Crystal; Symmetry; Functional; Universal anisotropy index (5G_V/GR + KV/KR − 6)
Ca4ScPt5; P4/mmm; ML-DFT-r2SCAN; 0.19
Sc6SeTe5; C2/m; ML-DFT-r2SCAN; 1.5
La4C2I5; C2; ML-r2SCAN+rVV10; 0.8
ZrPt3B; R-3m; ML-DFT-r2SCAN; 1.0